A fitted model's guesses for materials that may not exist:

We ran ML-r2SCAN with HSE06 band edges on the point defect Va(O) in Ag3Bi4Ga2O18V3 (space group Imm2) (remark: further charges may be stable) and found that its (+/0) defect level above the top of the valence band is 2.5 eV.
We ran ML-r2SCAN on Cu3IrY4 (space group R-3m) and found that its unscreened plasma frequency is 4.5 eV.
When amorphous Zr/B-doped SiO2 (8 cation % Zr and 7 cation % B) is calculated with ML-r2SCAN with HSE06's shift (remark: a learned potential made the glass; this method failed a lab check), the estimated Tauc band gap is 6.4 eV.
We ran ML-r2SCAN+rVV10 on Ga2SnGe2Te4Se2 (space group R-3) and found that its compression modulus is 25 GPa.